Surrogate-model predictions

- tetragonal TaNi2(001)/cubic Co2FeGa(100) interface: surrogate r2SCAN+rVV10 work of separation 4.5 J/m²
- cubic molybdenum(110)/orthorhombic germanium selenide (001) interface: surrogate r2SCAN+rVV10 (remark: this method failed a lab check: work of separation) work of separation 2.6 J/m²
- cubic copper(111)/hexagonal thallium(10-10) interface: surrogate r2SCAN+rVV10 work of separation 1.7 J/m²
- P63/mmc Nd(0001) on R-3m RbLaO2(0001): surrogate r2SCAN+rVV10 (remark: this method failed a lab check: work of separation) work of separation 0.3 J/m²
- AgMg(110) on S-ended Ti2SC(0001) (211 MAX structure): surrogate r2SCAN+rVV10 (remark: this method has passed no lab check, and failed one on pairs that react) work of separation 1.8 J/m²
- orthorhombic Ti6Ge5(010)/tetragonal MnPd(110) interface: surrogate r2SCAN+rVV10 work of separation 3.1 J/m²
- cubic iridium(110)/hexagonal CoSn(20-21) interface: surrogate r2SCAN+rVV10 work of separation 3.9 J/m²
- hexagonal palladium monotelluride (0001)/tetragonal lithium hydroxide (001) interface: surrogate r2SCAN+rVV10 (remark: this method failed a lab check: work of separation) work of separation 0.2 J/m²
- cubic Nb3Au(111)/cubic lead sulfide (111) interface: surrogate r2SCAN+rVV10 (remark: this method failed a lab check: work of separation) work of separation 2.5 J/m²
- antimony(0001) coating on nickel disilicide (111) (fluorite structure): surrogate r2SCAN+rVV10 (remark: this method has passed no lab check, and failed one on pairs that react) work of separation 0.7 J/m²
- cubic TmMg(100)/cubic potassium bromide (100) interface: surrogate r2SCAN+rVV10 (remark: this method failed a lab check: work of separation) work of separation 0.4 J/m²
- cubic beryllium sulfide (110)/orthorhombic magnesium silicon nitride (010) interface: surrogate r2SCAN+rVV10 work of separation 1 J/m²
- Sr(001) on TiSi2(010) (C54 structure): surrogate r2SCAN+rVV10 (remark: this method has passed no lab check, and failed one on pairs that react) work of separation 1.8 J/m²
- tungsten(110) [Im-3m]/cubic LaNi2(100) interface: surrogate r2SCAN+rVV10 work of separation 3.8 J/m²
- hexagonal LaCu2(10-10)/hexagonal yttrium fluorosulfide (10-10) interface: surrogate r2SCAN+rVV10 (remark: this method failed a lab check: work of separation) work of separation 0.9 J/m²
- tetragonal zirconium monosulfide (001)/rhombohedral gallium oxide (0001) interface: surrogate r2SCAN+rVV10 (remark: this method failed a lab check: work of separation) work of separation 0.6 J/m²
- orthorhombic thorium disulfide (001)/orthorhombic germanium monosulfide (100) interface: surrogate r2SCAN+rVV10 work of separation 0.4 J/m²
- hexagonal MgMoN2(10-12)/orthorhombic Sr2In2O5(100) interface: surrogate r2SCAN+rVV10 work of separation 2 J/m²
- R-3m RbYS2(10-14) on R-3m KPrS2(10-14): surrogate r2SCAN+rVV10 work of separation 1 J/m²
- tetragonal tin(100)/cubic germanium(100) interface: surrogate r2SCAN+rVV10 (remark: this method failed a lab check: work of separation) work of separation 1.2 J/m²
- tetragonal NbPd3(001)/tetragonal zinc fluoride (100) interface: surrogate r2SCAN+rVV10 (remark: this method failed a lab check: work of separation) work of separation 1.7 J/m²
- P63/mcm Hf5Ge3(0001) on F-43m AlP(111)A: surrogate r2SCAN+rVV10 (remark: this method failed a lab check: work of separation) work of separation 2.7 J/m²
- lithium(110) coating on N-terminated Ti3AlN(001) (antiperovskite structure): surrogate r2SCAN+rVV10 (remark: this method has passed no lab check, and failed one on pairs that react) work of separation 1.6 J/m²
- R-3m NaHoS2(10-14) on Pm-3m CsPbCl3(100): surrogate r2SCAN+rVV10 work of separation 0.6 J/m²